Neural-network predictions.

We ran ML-r2SCAN+rVV10 on amorphous Y53Zr47 oxide (remark: a learned potential made the glass) and found that its density is 5.3 g/cm³.

When P2/c NiWO<sub>4</sub>(120) with a P6<sub>3</sub>mc GaN(11-20) overlayer is calculated with ML-r2SCAN+rVV10 (remark: this method failed a lab check), the work of separation is 1.3 J/m².

We ran ML-r2SCAN and HSE06 on RuLaIn<sub>2</sub>O<sub>6</sub> in P2<sub>1</sub> and found that its electronic permittivity is 5.0.

When the largely disordered Zn<sub>3</sub>Ca–amorphous ZrO<sub>2</sub> interface is calculated with ML-r2SCAN (remark: a learned potential made the glass; this method failed a lab check), the effective work function is 3.5 eV.

We ran ML-r2SCAN+rVV10 on the (10-1) surface of AgBiAs2S6 in P-1 (from the bulk band edges) and found that its ionization potential is 5.6 eV.

We ran ML-HSE06 on Pm on Zn's site in CdZnSe2 in P-4m2 (remark: further charges may be stable; 4f levels left out) and found that its transition level above valence band (+1/0) is 1.8 eV.

When Ga<sub>2</sub>IrMo<sub>2</sub> in P4/mbm is calculated with ML-r2SCAN, the plasma frequency is 3.3 eV.

When Au<sub>5</sub>InYF<sub>21</sub> in P-1 is calculated with ML-r2SCAN, the mean electron mass is 5 electron masses.

We ran ML-r2SCAN with HSE06 band edges on Ir at the S position in wurtz-stannite CdCu<sub>2</sub>SiS<sub>4</sub> (remark: further charges may be stable) and found that its transition level above valence band (0/-1) is 1.1 eV.

When 1L GaTe in contact with RhTe<sub>2</sub> is calculated with ML-r2SCAN+rVV10 with HSE06 band edges (remark: this method failed a lab check), the electron barrier is 1.1 eV.

We ran ML-r2SCAN on a neutral Cu vacancy in Cu2ZnSiSe4 in Pmn21 (Cu-rich) and found that its defect formation energy is 0.1 eV.

When Ag<sub>5</sub>Si<sub>2</sub>S<sub>7</sub> in Cc is calculated with ML-PBEsol + spin-orbit coupling, the resistivity at 300 K is 177 μΩ cm.

We ran ML-r2SCAN+rVV10 with HSE06 band edges on Cl on S's site in HfS2 in R-3m (in the growth that favours it most) (remark: further charges may be stable) and found that its formation energy with Fermi level in mid gap is -0.5 eV.

When Ca<sub>4</sub>ScO<sub>10</sub>B<sub>3</sub> in P2<sub>1</sub>/m is calculated with ML-r2SCAN and HSE06, the static permittivity is 11.

We ran ML-r2SCAN with HSE06 band edges on Bi at the Ge position in GeSi<sub>3</sub>O<sub>8</sub> in P3<sub>2</sub>21 (remark: further charges may be stable) and found that its transition level above valence band (0/-1) is 3.5 eV.

We ran ML-r2SCAN+rVV10 with HSE06 band edges on F-43m GaP(110) on Pmn21 AgCd2GaS4(100) and found that its valence offset (film less substrate) is 0.8 eV.

When BaZnCa2Br8 in P-1 is calculated with ML-r2SCAN and r2SCAN+rVV10, the static permittivity is 7.

When the junction between Ga<sub>0.75</sub>In<sub>0.25</sub>Sb and Ga<sub>0.125</sub>In<sub>0.875</sub>As grown on InAs(001) is calculated with ML-HSE06 + spin-orbit coupling (remark: this method failed a lab check), the hole barrier from the first layer into the second is 0.7 eV.

When Y<sub>2</sub>TiO<sub>7</sub> in P2<sub>1</sub>2<sub>1</sub>2<sub>1</sub> is calculated with ML-r2SCAN+rVV10, the energy of formation is -2.9 eV per atom.

We ran ML-r2SCAN on LiPbInO4 in P4322 and found that its static permittivity is 11.

We ran an ML model of a dielectric-dependent hybrid + spin-orbit coupling on the junction between KTaO<sub>3</sub> and BaTi<sub>0.75</sub>Hf<sub>0.25</sub>O<sub>3</sub> grown on KTaO<sub>3</sub>(001) (remark: this method failed a lab check) and found that its electron barrier from the first layer into the second is -0.2 eV.

When GaAgGe<sub>3</sub>O<sub>8</sub> in P-1 is calculated with ML-r2SCAN, the bulk modulus is 88 GPa.

When a film of HfPt<sub>3</sub> on H-terminated diamond(100) is calculated with ML-r2SCAN with HSE06 band edges (remark: this method failed a lab check), the electron barrier is 4.9 eV.

We ran ML-r2SCAN+rVV10 on a-Te<sub>25</sub>Se<sub>75</sub> (remark: a learned potential made the glass) and found that its density is 4.7 g/cm³.

We ran ML-r2SCAN+rVV10 with HSE06 band edges on Ir(001) bonded to rhombohedral trifluoride-type AlF<sub>3</sub>(01−12) and found that its electron barrier is 2.7 eV.

We ran ML-r2SCAN on Ga<sub>3</sub>Li<sub>8</sub>Ge<sub>12</sub>BrO<sub>32</sub> in P-1 and found that its shear modulus is 51 GPa.

When the Pbcn MgNb<sub>2</sub>O<sub>6</sub>(010)/I4/mmm Ca<sub>4</sub>Bi<sub>2</sub>O(001) interface, fit 2 is calculated with ML-r2SCAN+rVV10 with HSE06 band edges, the valence offset (film less substrate) is -4.8 eV.

We ran ML-r2SCAN+U on Hf<sub>2</sub>MnO<sub>6</sub> in P4<sub>2</sub>/mnm (remark: without LO-TO splitting) and found that its top optical phonon is 802 cm⁻¹.

We ran ML-r2SCAN+rVV10 on a-Si<sub>65</sub>Se<sub>35</sub> (remark: a learned potential made the glass) and found that its Young's modulus is 50 GPa.

When Ca2CuUS5 in Cmc21 is calculated with ML-r2SCAN, the estimated band gap is 0.3 eV.

We ran ML-r2SCAN with HSE06 band edges on a film of K on 3C-SiC(100) (remark: this method failed a lab check) and found that its electron barrier is 0.8 eV.

When Cd(0001) on BaO-ended BaZrO3(001) (cubic perovskite structure) is calculated with ML-r2SCAN+rVV10 with HSE06 band edges, the electron barrier is 1.8 eV.